Machine-learning estimates, not calculations

bixbyite In2O3, Na at an In site next to interstitial Fe | surrogate HSE06 | energy lowering upon pairing, Na_In(-1) + Fe_i(+2) → Na_In–Fe_i(+1): 3.11 eV